Neural-network predictions for real and hypothetical materials (not first-principles results).

With an ML model of a dielectric-dependent hybrid+SOC, we obtain for K0.5Na0.5NbO3/Ba0.5Pb0.5Hf0.75Ti0.25O3 on BaTiO3(001) (remark: this method failed a lab check) an E_v(K0.5Na0.5NbO3) - E_v(Ba0.5Pb0.5Hf0.75Ti0.25O3) of -0.59 eV.

With an ML model of a dielectric-dependent hybrid+SOC, we obtain for the β-In0.25Ga1.75O3/β-Al0.75Ga1.25O3 heterojunction, strained to β-AlIn0.25Ga0.75O3 (001) (remark: this method failed a lab check) an E_v(β-In0.25Ga1.75O3) - E_v(β-Al0.75Ga1.25O3) of 0.06 eV.